Surrogate-model predictions for real and hypothetical materials

Calculations on orthorhombic LaPdAu (space group Cmcm) with ML-DFT (PBEsol) yield a resistivity at 300 K of 29.2 μΩ cm.
With ML-r2SCAN+U, we obtain for TmCr(LaO3)2 (space group R-3) a shear modulus of 76 GPa.
With ML-r2SCAN meta-GGA, we obtain for Sr3Zn4Ge4 (space group Immm) a plasma frequency of 2.73 eV.
With ML-HSE06 hybrid DFT, we obtain for monoclinic Ag3FeAs2O8 (space group C2/c) an electronic permittivity of 4.11.
With ML-r2SCAN with hybrid band edges, we obtain for a-Zr0.9La0.1O1.95 deposited on 4H-SiC (remark: a learned potential made the glass; this method failed a lab check) an electron barrier of 0.30 eV.
With ML-r2SCAN meta-GGA, we obtain for Zr2NbAl4ZnCu2 (space group P4/nmm) a shear modulus of 77 GPa.
Calculations on rhombohedral W4Se5S3 (space group R3m) with ML-r2SCAN+rVV10 (remark: without LO-TO splitting) yield a highest zone-center phonon frequency of 424 cm⁻¹.
Calculations on P63/mmc PtSb(10-11) on P63/mmc InGaO3(10-12) with ML-r2SCAN+rVV10 with HSE06 band edges (remark: this method failed a lab check) yield an electron barrier of 0.11 eV.